Estimates from a network trained on simulations for possibly hypothetical materials (not simulated directly):

| formula | symmetry | case | functional | remark | result |
|---|---|---|---|---|---|
| Sm2O2(ThN2) | P-3m1, no. 164 | Sm vacancy diffusion, ion charge: 3, path: the easiest | ML-r2SCAN on a learned potential's paths | - | activation energy for migration 2.9 eV |
| NaBr(100)/monoclinic Ga2O3(100) interface, fit 2 | - | - | ML-r2SCAN+rVV10 with HSE06 band edges | - | valence band offset of NaBr with respect to Ga2O3 1.0 eV |
| amorphous Ti72Si28 oxynitride with 22% N | - | - | ML-r2SCAN meta-GGA | a learned potential made the glass | ε(0) 20 |
| Al2GeSe | I-42d, no. 122 | B substituting for Ge, defect formation energy minimized over growth conditions | ML-r2SCAN with HSE06 band edges | further charges may be stable | E_form (EF at midgap) 0.8 eV |
| In2SiGeO7 | P-1, no. 2 | - | ML-HSE06 hybrid DFT | - | formation energy from the elements -2.0 eV per atom |
| La2O3(0001) (A-type sesquioxide structure)–NiAl(110) interface | - | - | ML-r2SCAN+rVV10 with HSE06 band edges | - | ΦBn 2.0 eV |
| Y3Mg2InS8 | R-3m, no. 166 | (10-110) slab | ML-r2SCAN meta-GGA | - | E_surf 0.7 J m-2 |
| TaSi2(0001)/GeF2(011) | - | - | ML-r2SCAN+rVV10 with HSE06 band edges | this method failed a lab check | ΦBn 2.5 eV |
| GeV2MoO10 | Pm | - | ML-r2SCAN+U+rVV10 | - | formation energy from the elements -2.1 eV per atom |
| K2LiPO4 | Cmc2_1, no. 36 | temperature: 300 K | ML-r2SCAN meta-GGA | - | lattice contribution to thermal conductivity in the isotopically pure limit 1.3 W/(m K) |
| (SiO2)0.908(ZrO2)0.071(P2O5)0.02 glass | - | - | ML-r2SCAN meta-GGA | a learned potential made the glass | ε(0) 4.3 |
| Ag14Ge10Se38S38 glass | - | - | ML-r2SCAN+rVV10 | a learned potential made the glass | formation energy E_f 0.0 eV per atom |
| InP/Al0.0625Ga0.9375As on GaP(001) | - | - | ML-HSE06+SOC | this method failed a lab check | conduction band offset of Al0.0625Ga0.9375As with respect to InP 0.4 eV |
| VPt5Rh4 | P4/mmm, no. 123 | - | ML-r2SCAN meta-GGA | - | estimated band-gap energy 0.0 eV |
| V3Ir on Ga2AsSb(110) | - | - | ML-r2SCAN with HSE06 band edges | this method failed a lab check | ΦBn 0.1 eV |
| B3NiP2 | Pmc2_1, no. 26 | - | ML-r2SCAN meta-GGA | - | formation energy from the elements -0.2 eV per atom |